About these data: all values are estimated by a machine-learned model of the named method and are neither calculated nor measured. Some random noise has been added.

As for a complex of Hf in an interstitial position and Re substituting for Ga in zinc blende GaP (F-43m), the pairing energy for neutral defects (positive = bound) with ML-hybrid DFT (HSE06) comes out at 1.51 eV.
Within the ML-hybrid DFT (HSE06) approximation, the E_bind (energy cost of separating the pair) for neutral defects for the phosphorus-tellurium pair (P_{O}–Te_{O}) in rutile SnO2 takes the value 1.37 eV.
Note that the ML-DFT (r2SCAN) segregation energy (minimum dopant energy over interface sites minus its energy within the semiconductor) for an interstitial Zn atom at the junction of Ir and SiGe(110) (remark: an idealized interface) is -2.2 eV.
Question: For Pd at an interstitial site at the interface of Zr₅Si₃ on Ge(110) (remark: an idealized interface), what is the minimum segregation energy (interface minus semiconductor interior, at the most favourable site) in ML-DFT (r2SCAN)? Answer: -2.2 eV.
The ML-DFT (r2SCAN) relaxed film-substrate work of separation for the Cr(110)/SiO₂(101) (α-cristobalite structure) stack with a sheet density of 4.9e14 N atoms per cm² between the layers (remark: not checked against measurements) is 0.1 J m⁻².
Property: segregation energy (minimum dopant energy over interface sites minus its energy within the semiconductor); system: the NbPtSi/Si(100) interface with an extra Zn atom between lattice sites (remark: an idealized interface); ML-DFT (r2SCAN) value: -1.9 eV.
Using ML-hybrid DFT (HSE06), we find that the binding energy (positive if they attract) (between neutral defects) for Sb_Al-Ca_Al in theta-Al2O3 is 5.92 eV.
We consider Co(0001) on Y₂O₃(110) (bixbyite structure) with 11.4 atoms of Mg per square nanometre trapped beneath the film (remark: this method failed a lab check: a work of adhesion's change between two substrates), for which the ML-r2SCAN+rVV10 relaxed work of separation is about 1.00 J m⁻².
For the E_bind (neutral defects, energy released on pairing) of interstitial Na next to interstitial Ti in tetragonal SrTiO3 (I4/mcm), ML-hybrid DFT (HSE06) yields about 0.6 eV.
Based on ML-DFT (r2SCAN), the segregation energy (minimum dopant energy over interface sites minus its energy within the semiconductor) for one N atom in place of a host Si atom at the Ca₅Ge₃/Si(110) interface (remark: an idealized interface) is estimated at -3.37 eV.
For Au(111) on NiSi₂(110) (fluorite structure) with a sheet density of 1.3e15 Cl atoms per cm² where the two meet (remark: not checked against measurements), ML-DFT (r2SCAN) gives the work of separation as 0.4 J m⁻².
The binding energy Eb for neutral defects (isolated defects minus complex) that ML-hybrid DFT (HSE06) assigns to a pair made of an interstitial Nb atom and an Ag atom occupying a Ge lattice site in zinc-blende Si0.5Ge0.5 (chemically ordered alloy) is 1.8 eV.
The ML-r2SCAN+rVV10 data give the relaxed work of separation (cost per unit area of detaching the film, with the impurity on the more favourable face) for a film of Cu(001) on V-ended V₂AlC(0001) (211 MAX structure) with 3.0 N atoms per square nanometre at the interface (remark: this method has passed no lab check, and failed one on pairs that react) as 3.7 J m⁻².
If ML-DFT (r2SCAN) is used for the Mn interstitial at the interface that Si(111) forms with TiPt₃ (remark: an idealized interface), the resulting segregation energy per dopant atom is -1.4 eV.
Estimated segregation energy per atom (most stable interface position minus a position inside the semiconductor) for the Cu₃Se₂ (relaxed from COD 9009856)/Si(110) heterointerface hosting a single Sb atom replacing Si (remark: an idealized interface) (ML-DFT (r2SCAN)): -1.0 eV.
The ML-r2SCAN+rVV10 value of the work of separation for Si₂N₂O(110) (sinoite structure) coated with Sc(0001), with 13.9 atoms of H per square nanometre at the boundary (remark: this method failed its lab check) is about 2.27 J m⁻².
The table lists the ML-DFT (r2SCAN) segregation energy for an interstitial Zn atom at the buried interface of Ru₂Si-covered SiGe(110) (remark: an idealized interface) as about -1.6 eV.
Estimated segregation energy (energy change on moving the dopant from inside the semiconductor to its most stable interface site) for an interface between YIn₃ (relaxed from COD 1539399) and Ge(111) containing interstitial Cu (remark: an idealized interface) (ML-DFT (r2SCAN)): -1.1 eV.
